Estimates for ideal, clean interfaces

{"compound": "P63/m Si3N4(10-10) on P-3m1 CaI2(0001)", "method": "ML-predicted r²SCAN+rVV10", "work of separation per unit area [J/m²]": 0.25}
{"compound": "Rh(110)/V₃Sb(100) interface", "method": "ML-predicted r²SCAN+rVV10", "work of separation per unit area [J/m²]": 5.72}
{"compound": "TiGe₂(010)/Pd₃Sn(111) interface", "method": "ML-predicted r²SCAN+rVV10", "work of separation per unit area [J/m²]": 2.64}
{"compound": "Rh₂P(100)/NbSe₂(0001) interface", "method": "ML-predicted r²SCAN+rVV10", "work of separation per unit area [J/m²]": 2.16}